Estimated by a model fitted to DFT

With ML-predicted r2SCAN+rVV10, we obtain for TiAl(101) on TaSi2(10−11) (C40 structure) (remark: this method has passed no lab check, and failed one on pairs that react) a reversible work per unit area to separate the interface into two free surfaces of 3.38 J m-2.
With ML-predicted r2SCAN+rVV10, we obtain for rhombohedral PdCoO2(0001) deposited on trigonal SiO2(10-10) (remark: this method failed a lab check: work of separation) a work per unit area to separate the interface into two free surfaces of 3.33 J m-2.
With ML-predicted r2SCAN+rVV10, we obtain for P63/mcm Ti5Si3(0001) on Pnma Cd2GeAs4(100) (remark: this method failed a lab check: work of separation) a work per unit area to separate the interface into two free surfaces of 2.66 J m-2.
With ML-predicted r2SCAN+rVV10, we obtain for Fm-3m SrO(100) on Pnnm FeSe2(010) a work per unit area to separate the interface into two free surfaces of 0.49 J m-2.